Output of a DFT surrogate for possibly hypothetical materials.

* monoclinic chromium trioxide (Pc, #7): ML-r2SCAN + spin-orbit coupling conduction spin splitting coefficient α 0.0670 eV Å
* monoclinic ScKRbF<sub>5</sub> (C2/c, #15): ML-r2SCAN + spin-orbit coupling conduction spin splitting coefficient α 0.0000 eV Å
* tetragonal Li<sub>2</sub>NaRb<sub>8</sub>Cs<sub>4</sub>Br<sub>15</sub> (I4/m, #87): ML-r2SCAN + spin-orbit coupling conduction spin splitting coefficient α 0.0000 eV Å
* NaCaTa2O6F (Imma): ML-r2SCAN + spin-orbit coupling conduction spin splitting coefficient α 0.0000 eV Å
* PdHf2S6 (P-1): ML-r2SCAN + spin-orbit coupling conduction spin splitting coefficient α 0.0000 eV Å
* rhombohedral In<sub>3</sub>Cs<sub>3</sub>As<sub>2</sub> (R-3m, #166): ML-r2SCAN + spin-orbit coupling conduction spin splitting coefficient α 0.0000 eV Å
* Rb2In4Bi3NO14 (P1): ML-r2SCAN + spin-orbit coupling conduction spin splitting coefficient α 0.1226 eV Å
* Cd2SnGe2Te3Se2 (P3m1): ML-r2SCAN + spin-orbit coupling conduction spin splitting coefficient α 0.5932 eV Å
* hexagonal gadolinium fluoride (P6<sub>3</sub>/mmc, #194): ML-r2SCAN + spin-orbit coupling conduction spin splitting coefficient α 0.0000 eV Å
* hexagonal C<sub>14</sub>H<sub>14</sub>Cl<sub>2</sub>N<sub>4</sub>Pb (P6<sub>3</sub>/m, #176): ML-r2SCAN + spin-orbit coupling conduction spin splitting coefficient α 0.0000 eV Å
* orthorhombic BiTi<sub>2</sub>Y<sub>3</sub>O<sub>10</sub> (Pbca, #61): ML-r2SCAN + spin-orbit coupling conduction spin splitting coefficient α 0.0000 eV Å
* monoclinic HfAg<sub>2</sub>F<sub>6</sub> (C2/c, #15): ML-r2SCAN + spin-orbit coupling conduction spin splitting coefficient α 0.0000 eV Å
* hexagonal scandium fluoride (P6<sub>3</sub>cm, #185): ML-r2SCAN + spin-orbit coupling conduction spin splitting coefficient α 0.0459 eV Å
* C36H16F4O2 (P-1): ML-r2SCAN + spin-orbit coupling conduction spin splitting coefficient α 0.0000 eV Å
* tetragonal CdGdSbO (P4/nmm, #129): ML-r2SCAN + spin-orbit coupling conduction spin splitting coefficient α 0.0000 eV Å
* monoclinic TaSrRbS<sub>4</sub> (P2<sub>1</sub>/m, #11): ML-r2SCAN + spin-orbit coupling conduction spin splitting coefficient α 0.0000 eV Å